## trigonal GeZrSbP (P-3m1)
ML-r²SCAN results
energy of formation: -0.56 eV per atom

## monoclinic C₈H₁₃NO₃S (P2₁)
ML-r2SCAN+rVV10 results
estimated band gap: 4.76 eV

## hexagonal ThNiBa₂O₆ (P6₃/mmc)
ML-r²SCAN results
mean electron mass: 5.4 electron masses

## Al₂₃.₅Si₁₁.₂Na₅.₂O₆₀.₂ glass
ML-r2SCAN with HSE06's shift results
remark: a learned potential made the glass; this method failed a lab check
estimated Tauc gap: 5.86 eV

## Zn₃₆.₅Mg₁₃.₅O₅₀ glass
ML-r2SCAN+rVV10 results
remark: a learned potential made the glass
formation energy: -1.86 eV/atom

## RuReIrAl (F-43m)
ML-r²SCAN results
plasma frequency: 4.15 eV

## Ag (110)/single-layer WS₂ junction
ML-r2SCAN+rVV10 with HSE06 band edges results
remark: this method failed a lab check
electron barrier: 0.39 eV

## tetragonal Mg₃La₂Ca (112) surface (P4/mmm)
ML-RPBE results
adsorption energy of H by RPBE: -0.70 eV

## Tb₀.₈Si₀.₂O₁.₆/GaN stack
ML-r2SCAN with hybrid band edges results
remark: a learned potential made the glass; this method failed a lab check; 4f levels left out
electron barrier: 1.95 eV

## CrRh2Au (P4/mmm), (001) surface
ML-RPBE results
adsorption energy of C by RPBE: 2.34 eV

## P₁₄Ti₇.₄Ge₇.₄Zr₂.₂O₆₉ glass
ML-r2SCAN with HSE06's shift results
remark: a learned potential made the glass; this method failed a lab check
estimated Tauc gap: 4.40 eV

## Rh3S8 (P21/c), neutral Rh vacancy, Rh-rich
ML-r2SCAN+rVV10 results
defect formation energy: 1.95 eV

## orthorhombic Al₂SmLuO₆ (211) surface (Pmn2₁)
ML-r²SCAN results
surface energy: 1.75 J/m²

## Au(001) on LaInO3(100) (orthorhombic perovskite structure)
ML-r2SCAN+rVV10 with HSE06 band edges results
electron barrier: 2.03 eV

## rhombohedral Ag₃Cs₃As₂ (R-3m), Cd atom occupying an Ag lattice site
ML-DD-RSH-CAM results
remark: further charges may be stable
transition level above valence band (+1/0): 1.57 eV

## Li4BaCu3F12 (Im-3)
ML-r²SCAN results
estimated band gap: 2.06 eV

## monoclinic Be₂SiO₄ (Pc)
ML-r²SCAN results
remark: without LO-TO splitting
top optical phonon: 1050 cm⁻¹

## monoclinic Na₂RbAsO₂Se₂ (C2)
ML-r²SCAN results
mean electron mass: 0.44 electron masses

## BGeSe3 (Cmce)
ML-r2SCAN+rVV10 results
mean electron mass: 0.54 electron masses

## monoclinic LiH₃As₂O₇ (20-1) surface (C2/m)
ML-r²SCAN results
ionization potential: 8.08 eV

## orthorhombic Sn₆Ta₆Y (Immm)
ML-r²SCAN results
plasma frequency: 2.51 eV

## 6H-SiC (000-1) with an YRh overlayer
ML-r²SCAN results
interface energy: 1.28 J/m²

## triclinic C₁₁H₁₀N₂O₅S (110) surface (P-1), from the bulk band edges
ML-HSE results
ionization potential: 6.56 eV

## monoclinic BiCd₂Cs₄SI₉ (P2/c)
ML-r2SCAN and r2SCAN+rVV10 results
static permittivity: 9.2